Estimates, from a fitted model

Columns: ML-estimated dielectric constant; ML-estimated volume per atom [Å³]; ML-estimated high-frequency dielectric constant; ML-estimated isotropic shear modulus [gigapascals]; ML-estimated bulk modulus [GPa]
CeTiSbO6 (Pnma), 27 12.98 4.2 64 139
Ba5As3TaO15, 13 16.04 3.3 34.3 66
Eu3Ca4LuO10, 17 14.44 3.8 60 118
Na2BeN4O12 (P21/c), 4.5 12.46 2.2 10.8 21.5
PSiAlO6 (P42/mnm), 6.5 10.16 2.7 102 162
HfBaO4, 15 14.75 3.7 56 117
Ca2NiGe2O7, 13 13.20 3.1 26.3 98
Li2TiZn2GeO7 (Pbca), 12 10.89 3.5 53 102
LiClO3, 5.7 12.67 2.5 15.5 27.4
Te0.06Se0.94, 13 27.7 10 10.4 15.5
EuCd2P1.6As0.4, 20 23.6 13 33.9 58
LiAsCS, 7.4 20.1 4.4 8.4 19.9
Pr2MgHfO6, 23 12.85 4.2 84 150
Ba1.8Sr0.2InNbLa0.036O6.054, 31 14.30 4.5 80 146
Ba0.69Cd0.31F2, 11 16.52 2.3 27.1 58
Br13K5Os2, 7.2 31.1 4.0 6.2 14.1